These calculated values have been blurred a little, so none is exact

When the first-neighbour pair formed by a single H interstitial and the V_Ca defect in fluorite CaF2 is calculated with approximate HSE06 (remark: v_Ca–H_i(-3) may not be converged), the transition level above valence band (-1/-3) is 7.04 eV. We ran approximate HSE06 on Be on Ga's site next to Si on Sb's site in zinc-blende GaSb and found that its pair binding energy for a Fermi level at the conduction band's bottom is -0.28 eV. We ran approximate HSE06 on Lu in place of one Hf atom next to a Mg atom occupying a Hf site in monoclinic HfO2 (P21/c) (remark: the host may rearrange around Lu_Hf–Mg_Hf(0)) and found that its binding energy (positive if they attract) (between neutral defects) is 1.04 eV. We ran approximate HSE06 on a vacant Zr site directly beside a vacancy on the O sublattice in HfZrO4 (Pc) (an ordered alloy) (remark: v_O–v_Zr(-6) may not be converged) and found that its -4/-6 ionization level above the VBM is 5.55 eV. When a complex of Be in place of one Al atom and Hf replacing an Al atom in wurtzite AlN (P63mc) is calculated with approximate HSE06, the E_B (neutral) is 4.21 eV. We ran approximate r2SCAN on Ti_i(+2) in MoS2 (P63/mmc) (bulk 2H, unpaired electrons: 2) (remark: r2SCAN's barrier changed by -0.16 eV from the smaller supercell to the larger, so it may not be converged in the cell's size) and found that its rate-limiting migration barrier (within the (0 0 1) plane) is 1.21 eV. When a complex of a single B atom replacing Mg and substitutional B on the Mg site at nearest-neighbour separation in MgO (Fm-3m) is calculated with approximate HSE06, the thermodynamic charge transition level (0/-1) from the valence band is 6.56 eV. When the W monovacancy in the first coordination shell of a single O atom replacing S in bulk 2H-WS2 is calculated with approximate HSE06, the energy of the 0/-1 transition above the valence band top is 0.11 eV. When the first-neighbour pair formed by Ge substituting for Y and F at a site normally held by O in bixbyite Y2O3 is calculated with approximate HSE06, the binding energy with pair and constituents neutral is 3.31 eV. We ran approximate HSE06 on a nearest-neighbor pair of the N vacancy and a C atom occupying a Ga site in wurtzite GaN (remark: C_Ga–v_N can rearrange into a lower defect) and found that its thermodynamic charge transition level (+1/0) from the valence band is 3.11 eV. We ran approximate HSE06 on the Ga_As substitutional defect in the first coordination shell of the As-on-Ga substitution in zinc-blende GaAs and found that its E(0/-2) − E_VBM is 0.61 eV. When H_i in fluorite-type CoSi2 is calculated with approximate r2SCAN, the migration barrier (in all three dimensions) is 0.31 eV. When a vacant Si site beside a C atom occupying a Si site in α-quartz SiO2 is calculated with approximate HSE06 (remark: C_Si–v_Si(0) may not be converged; C_Si–v_Si can rearrange into a lower defect), the defect-pair binding energy for C_Si(0) + v_Si(0) → C_Si–v_Si(0) is 0.78 eV. When the 1NN complex of one Fe atom in place of a host Ga atom with Be on the Ga sublattice in monoclinic Ga2O3 is calculated with approximate HSE06, the 0/-1 level relative to the VBM is 1.34 eV. When Ge substituting for C directly beside an empty C lattice site in C (Fd-3m) is calculated with approximate HSE06, the +1/0 level, VBM-referenced is 0.44 eV. When a complex of the O vacancy and a vacant O site in hexagonal La2O3 (P-3m1) is calculated with approximate HSE06, the transition level above valence band (+2/+1) is 4.3 eV.